Estimated by a model fitted to DFT

ML-predicted r2SCAN+rVV10 gives Fm-3m PtSn2(110) on P63mc BeO(11-20) (remark: this method failed a lab check: work of separation) a work of separation of 0.34 J/m².

ML-predicted r2SCAN+rVV10 gives a film of cubic LaPb3(110) on rhombohedral B(11-20) (remark: this method failed a lab check: work of separation) a work of separation of 2.26 J/m².

ML-predicted r2SCAN+rVV10 predicts that I41/amd WB(001) on Cmcm YSi(010) has a work of separation of 2.5 J/m².

ML-predicted r2SCAN+rVV10 predicts that a film of cubic LaMg(100) on cubic FeNi3(100) has a work of separation of 3.36 J/m².